Surrogate-model predictions

## monoclinic hafnium oxide (space group P21/c, #14), complex formed by Hf-site Mo and Hf-site Re (MoHf–ReHf)
ML-estimated DFT-HSE06 results
remark: shallow levels aren't counted
E(+1/0) - E_VBM: 3.67 eV

## alpha-quartz silica (space group P3221, #154), complex formed by an interstitial F atom and an interstitial K atom (F_{i}–K_{i})
ML-DFT-HSE06 results
remark: shallow levels aren't counted
E(0/-2) - E_VBM: 7.41 eV

## wurtzite gallium nitride, complex formed by Ga-site Mg and Ga-site Mo (MgGa–MoGa)
ML-DFT-HSE06 results
remark: shallow levels aren't counted
E(+1/0) - E_VBM: 1.99 eV

## baddeleyite (zirconia), complex formed by Zr-site Fe and the O self-interstitial (Fe_{Zr}–O_{i})
ML-estimated DFT-HSE06 results
remark: shallow levels aren't counted
E(0/-1) - E_VBM: 1.51 eV